Estimates, from a fitted model

For each compound: ML-estimated mean atomic volume [Å³ per atom]; ML-estimated melting point [K]; ML-estimated volume modulus [GPa]; ML-estimated Young's modulus [GPa]
MgNi10Sb6 15.30 1358 135 143
K$_3$AgSn$_{2.52}$Ti$_{0.48}$Se$_8$ 29.8 868 19.4 27.0
SbPOBr$_{0.7}$Cl$_{7.3}$ 27.9 329 9.1 12.7
orthorhombic Si$_6$Sn$_6$Au [Cmcm, orthorhombic] 22.4 737 74 85
Si$_7$CO$_{16}$ 12.83 1271 49.1 89
monoclinic Se$_5$P$_2$H$_{22}$C$_2$Si$_2$S$_4$O$_{23}$ [C2/c, monoclinic] 11.06 512 23.3 29.0
CsHC$_4$Br$_2$O$_4$ 18.09 473 10.4 14.6
FeTeSe$_2$Cl$_5$N$_2$ 25.7 441 13.2 18.1
Co$_2$C$_2$N$_2$O 13.18 902 58 73
Nb$_5$Pt$_{13}$ 15.43 2120 260 302
Sm$_{15}$Ga$_{44}$Ti$_{52}$ 18.39 1669 99 144
SrTm$_2$Te$_4$ 33.2 1702 42.7 55
Ba$_3$SrSi$_2$Se$_8$ 29.3 1493 33.3 42.5
Se$_3$As$_2$S$_3$F$_{12}$ 18.23 348 11.4 17.0
NaBa$_4$ZnC$_2$O$_{10}$ 14.67 1451 71 79
Rb$_3$GeP$_3$ 31.6 927 19.3 23.1
Al$_3$Bi$_5$Br$_{12}$ 34.3 569 14.7 16.6
Co$_2$AsCl$_2$ 18.29 874 39.9 56
NaCs2H14C3NO 12.11 492 12.3 16.8
Sr$_2$Pt$_3$S$_8$ 21.6 1290 57 57
hexagonal Lu$_3$NiGaS$_7$ [P6$_3$, hexagonal] 19.65 1637 77 95
MnH5C6O2F7 11.29 460 16.1 17.8
monoclinic AgMo$_3$H$_{11}$C$_4$O$_3$ [P2$_1$/c, monoclinic] 10.07 548 23.1 32.7
CsSrH$_6$N$_3$ 13.09 668 22.7 33.9